Estimated by a model fitted to DFT

At the estimated HSE06 level, Pt on Ge's site next to interstitial Ni in diamond-cubic Ge (space group Fd-3m) shows a complex binding energy (> 0 is attractive) for EF = Ev + Eg/2 of 0.48 eV.